Wherever a method is named below, the value is a machine-learned estimate of what it would give, not a calculation or measurement. Some random noise has been added.

This section concerns one Pd atom in place of a host Te atom paired with the Nb adatom at nearest-neighbour distance in 1L-MoTe2, whose defect binding energy (pair and separate parts all uncharged, positive means bound) in ML-HSE06 hybrid DFT is 1.1 eV.
Evaluating the binding energy of the complex (energy cost of separating the pair) for neutral pair from neutral constituents for a vacancy of O next to Pd on Hf's site in monoclinic HfO2 (P21/c) with ML-HSE06 hybrid DFT gives about 5.1 eV.
Modelling a pair made of P at the O position and Al in an interstitial position in monoclinic HfO₂ with ML-HSE06 hybrid DFT, one finds that the association energy (positive = bound) for neutral pair from neutral constituents is 3.4 eV.
Method: ML-HSE06 hybrid DFT; property: binding energy (positive if they attract) (between neutral defects); structure: Bi on F's site next to interstitial Cl in CaF2 (Fm-3m); value: 4.6 eV.
For a system consisting of the B-P pair (B_{i}–P_{Zn}) in B4 ZnO, the ML-HSE06 hybrid DFT binding energy (positive if they attract) (between neutral defects) is about 1.94 eV.
The predicted binding energy for neutral pair from neutral constituents (energy cost of separating the pair) for the scandium-vacancy pair (ScC–VC) in cubic C (carbon) (Fd-3m), using ML-HSE06 hybrid DFT, is 8.0 eV.
The entry for the Ag–Hf complex (Ag_i–Hf_i) in indium gallium zinc oxide (P2/m, #10, compositionally ordered alloy) records the ML-HSE06 hybrid DFT binding energy (positive if they attract) (between neutral defects) as -0.7 eV.
Question: For P replacing O adjacent to P replacing Sn in rutile SnO2 (P42/mnm, #136), what is the binding energy (positive if they attract) (between neutral defects) in ML-HSE06 hybrid DFT? Answer: 3.81 eV.
In the ML-HSE06 hybrid DFT description of Ta on Ca's site next to Te on F's site in CaF2 (Fm-3m), the pairing energy (isolated defects minus complex) for neutral pair from neutral constituents is 6.6 eV.
Applied to an extra Sc atom on the monolayer with the Zn_W substitutional defect as its nearest neighbour in 1L-WSe2, ML-HSE06 hybrid DFT gives the complex binding energy (sum of the two neutral formation energies minus that of the neutral pair) as about 4.9 eV.
Applied to the nickel-tungsten pair (Ni_i–W_i) in 2H-tungsten diselenide, ML-HSE06 hybrid DFT gives the binding energy (neutral defects, positive if bound) as 0.1 eV.
For the Co-Nb pair (Co_{La}–Nb_{i}) in rhombohedral perovskite LaAlO3, ML-HSE06 hybrid DFT gives the complex binding energy (neutral defects, positive = bound) as about 6.9 eV.
For As on O's site next to Zn on Cu's site in Cu2O (Pn-3m), we find the ML-HSE06 hybrid DFT binding energy (positive if they attract) (between neutral defects) to be 1.2 eV.
